Calculated results with some random noise added

formula, symmetry, case, method, result
α-SnO, P4/nmm, one K atom in place of a host Sn atom next to substitutional K on the Sn site, approximate HSE06, binding energy with pair and constituents neutral -0.55 eV
Si-I, -, Ge on the Si site next to a F interstitial, approximate HSE06, equilibrium binding energy at mid-gap -0.3 eV
rhombohedral LaAlO3, R-3c, single Sr atom replacing La in the first coordination shell of a single Hf atom replacing Al, approximate HSE06, binding energy of the neutral pair 5.55 eV
monoclinic HfO2, -, C_O-Lu_Hf complex, approximate HSE06, charge-conserving binding energy for C_O(-2) + Lu_Hf(-1) → C_O–Lu_Hf(-3) -0.54 eV